ML-DFT-r2SCAN gives Mo2CoNi in Pmm2, orthorhombic a N(EF) of 0.678 per eV per atom. ML-DFT-r2SCAN gives BiClO4 in C2/c, monoclinic a SOC-corrected formation energy of -0.46 eV atom⁻¹. ML-DFT-r2SCAN predicts that Pr2V3Co12P11 in I4/mmm (remark: 4f moments left out) has a relative change in magnetic moment per unit volumetric strain, (dM/M)/(dV/V) of 2.74. ML-r²SCAN+rVV10 gives Mn2O2Se in I4/mmm, tetragonal a min(E_non-FM) − EFM of -56 meV per magnetic atom. ML-DFT-r2SCAN predicts that the (0001) surface of silver trifluoride in P6_122, hexagonal has a directionally averaged tensile surface stress of -0.24 N/m. ML-DFT-r2SCAN gives ZrMo2C3 in P6_3/mmc, hexagonal an atomic volume of 11.0 A^3/atom. ML-HSE06+D3 gives ordered Al0.6Ga0.4Sb0.5As0.3P0.2 in I-4, tetragonal a predicted electronic band gap Eg with SOC included of 1.43 eV. ML-r²SCAN+rVV10 gives Al2Bi5TeSe in P2/m, monoclinic a reflectance at 633 nm of 47.7 %.